Machine-learning estimates for materials that may not exist (not simulated directly)

Task: estimate the ML-r2SCAN+U+rVV10 result for Se8H16CoO12 in P-1.
Answer: effective mass of electrons 8 m_0

Task: estimate the ML-r2SCAN+rVV10 result for BeSc2Se4 in R3m.
Answer: effective mass of electrons 0.5 m_0

Q: What does ML-r2SCAN+rVV10 give for monoclinic TiBiFrO4 in P21/c, monoclinic?
A: The effective mass of electrons is 1.6 m_0.

Q: What does ML-r2SCAN+rVV10 give for orthorhombic AgCuK4Ge2Br10 in C222, orthorhombic?
A: The effective mass of electrons is 0.5 m_0.

Task: estimate the ML-r2SCAN result for orthorhombic BeGeN2 in Pna21, orthorhombic.
Answer: effective mass of electrons 0.4 m_0

Task: estimate the ML-r2SCAN result for triclinic PaBaRbO4 in P-1, triclinic.
Answer: effective mass of electrons 16 m_0

Task: estimate the ML-r2SCAN+rVV10 result for monoclinic ZnCu2SiS4 in P21/m, monoclinic.
Answer: effective mass of electrons 0.3 m_0

Task: estimate the ML-r2SCAN result for orthorhombic La2HgSe4 in Pnma, orthorhombic.
Answer: effective mass of electrons 0.5 m_0

Task: estimate the ML-r2SCAN+rVV10 result for orthorhombic Cd2Nd2Cs2Te3S3 in Cmcm, orthorhombic.
Answer: effective mass of electrons 0.6 m_0

Task: estimate the ML-r2SCAN+rVV10 result for Rb2CaYbTe2 in C2/m.
Answer: effective mass of electrons 0.5 m_0

Task: estimate the ML-r2SCAN+U result for triclinic Ga3Ti6Li12O23 in P-1, triclinic.
Answer: effective mass of electrons 7 m_0

Q: What does ML-r2SCAN+rVV10 give for triclinic Tl4SiCS6 in P-1, triclinic?
A: The effective mass of electrons is 0.7 m_0.

Task: estimate the ML-r2SCAN result for rhombohedral TlCs6F12 in R-3, rhombohedral.
Answer: effective mass of electrons 15 m_0

Q: What does ML-r2SCAN give for tetragonal NbGaBa2O6 in I4/m, tetragonal?
A: The effective mass of electrons is 2.0 m_0.

Task: estimate the ML-r2SCAN+rVV10 result for monoclinic Fe6H4BrNO in P21/c, monoclinic.
Answer: effective mass of electrons 2.6 m_0

Q: What does ML-r2SCAN give for monoclinic ZrHfEu2Si4O14 in P21/c, monoclinic?
A: The effective mass of electrons is 2.0 m_0.

Task: estimate the ML-r2SCAN result for monoclinic Mg2N2O7 in P21/c, monoclinic.
Answer: effective mass of electrons 5 m_0

Q: What does ML-r2SCAN+rVV10 give for tetragonal CsHBr2 in I4/mcm, tetragonal?
A: The effective mass of electrons is 0.4 m_0.

Q: What does ML-r2SCAN+rVV10 give for monoclinic ScKGeSe3 in P21/m, monoclinic?
A: The effective mass of electrons is 0.5 m_0.

Q: What does ML-r2SCAN give for monoclinic FrPN2 in C2/c, monoclinic?
A: The effective mass of electrons is 0.4 m_0.

Task: estimate the ML-r2SCAN result for KNaTiF6 in P63mc.
Answer: effective mass of electrons 47 m_0

Task: estimate the ML-r2SCAN+rVV10, without spin-orbit coupling, over all directions result for monoclinic CdZnBe2Mg2S6 in C2/c, monoclinic.
Answer: effective mass of electrons 0.4 m_0

Task: estimate the ML-HSE06 with spin-orbit coupling where it matters, over all directions result for cubic SnMgF6 in Fm-3m, cubic.
Answer: effective mass of electrons 0.6 m_0

Q: What does ML-r2SCAN+rVV10 give for triclinic MnCa3GeTe4S6 in P1, triclinic?
A: The effective mass of electrons is 0.6 m_0.

Q: What does ML-r2SCAN give for NaPuMg2Cu6O9 in P21?
A: The effective mass of electrons is 11 m_0.

Task: estimate the ML-r2SCAN+U result for monoclinic VTaLi4Se6 in C2, monoclinic.
Answer: effective mass of electrons 1.6 m_0

Task: estimate the ML-r2SCAN result for K2HI2O6Cl in Pca21.
Answer: effective mass of electrons 1.2 m_0

Task: estimate the ML-r2SCAN+rVV10 result for rhombohedral SnMg3Te2I4 in R-3m, rhombohedral.
Answer: effective mass of electrons 0.4 m_0

Task: estimate the ML-r2SCAN result for orthorhombic Sc2NCl3 in Ibam, orthorhombic.
Answer: effective mass of electrons 1.8 m_0

Q: What does ML-r2SCAN+rVV10 give for trigonal Ba6N3ICl2 in P-3m1, trigonal?
A: The effective mass of electrons is 0.6 m_0.

Q: What does ML-r2SCAN give for orthorhombic RbGaSe2O8 in Pmn21, orthorhombic?
A: The effective mass of electrons is 0.5 m_0.

Task: estimate the ML-r2SCAN+rVV10 result for C2H2CaO4 in P43212.
Answer: effective mass of electrons 4 m_0